# Surrogate-model predictions for possibly hypothetical materials

TlBaSrYCo2O7 (space group Pm); ML-r2SCAN shifted to the HSE06 gap; efficiency of an ideal solar cell 0.5 μm thick by direct absorption 7.9 %
TcTeS (space group P6_3mc); ML-r2SCAN+rVV10 and r2SCAN; largest longitudinal g 27 mV m/N
C12H8Cl2B4Ni (space group Fdd2); ML-r2SCAN+rVV10 shifted to the HSE06 gap; onset of direct absorption at 1 per μm 3.02 eV
Na12Be9Ga2FeAuO19 (space group P-1), at 300 K; ML-r2SCAN; median speed (heat carriers) 2.98 km/s
Zn3Si42Sn2Ge (space group Pnma); ML-r2SCAN shifted to the HSE06 gap; onset of direct absorption at 1 per μm 1.71 eV
MgCr2O5 (magnesium chromium oxide) (space group Cmcm); ML-r2SCAN+U; lead of parallel spins over the best other order -6 meV per magnetic atom
Zr3Sc2Bi6O18 (space group P1); ML-r2SCAN; electron density of states mass 1.06 m_e
Ho3InSe6 (holmium indium selenide) (space group Pnnm); ML-r2SCAN; volume 24.3 Å³/atom
KLiS (potassium lithium sulfide) (space group P4_2/nnm); ML-r2SCAN+rVV10 and r2SCAN; strongest infrared line 314 cm-1
Mg3Ag4 (space group I4/mmm); ML-r2SCAN; elastic constant (C12) 66 GPa
BaCaMgSbP (space group P2_1/m); ML-r2SCAN+rVV10; vibrational free energy (298 K) -30 meV/atom
SrTi2Cr2Al intermetallic (space group Cmcm); ML-r2SCAN; absorption of a small sphere in water (700 to 1350 nm) 4.79 μm²/μm³